Estimated by a model fitted to DFT

* P42/mnm IrO2(110) on Pm-3m LaMg(100): estimated r²SCAN+rVV10 separation work 4.85 J m-2
* Pm-3m Ba3SnO(100) on I41md NbP(001): estimated r²SCAN+rVV10 separation work 2.1 J m-2
* L21 Co2FeAl(100)/rhombohedral Ti8C5(01-12): estimated r²SCAN+rVV10 separation work 4 J m-2
* I4/mmm Ca4As2O(001) on I4/mmm Rb2CaH4(001): estimated r²SCAN+rVV10 separation work 0.7 J m-2
* FeB-type ZrGe(110)/C40 TaGe2(10-10): estimated r²SCAN+rVV10 separation work 2.48 J m-2
* orthorhombic Ca2SnO4(010)/rhombohedral KLaS2(10-14): estimated r²SCAN+rVV10 separation work 0.79 J m-2
* hexagonal Be(10-10)/hexagonal Pt2Si3(10-10): estimated r²SCAN+rVV10 separation work 2.44 J m-2
* P4/mmm SrNb4O6(001) on Pm-3m ScAl3(111): estimated r²SCAN+rVV10 separation work 1.23 J m-2
* monoclinic TaSe3(001)/fcc Cu(100): estimated r²SCAN+rVV10 separation work 1.52 J m-2
* trigonal Ta2C(0001)/rhombohedral Ni3Se2(10-11): estimated r²SCAN+rVV10 separation work 3.28 J m-2
* W(110) on top of RhSi(110): estimated r²SCAN+rVV10 (remark: this method has passed no lab check, and failed one on pairs that react) ideal work of separation (W_sep) 4.04 J m-2
* NaCl-type TbTe(100)/cubic GaP(100): estimated r²SCAN+rVV10 (remark: this method failed a lab check: work of separation) separation work 1.11 J m-2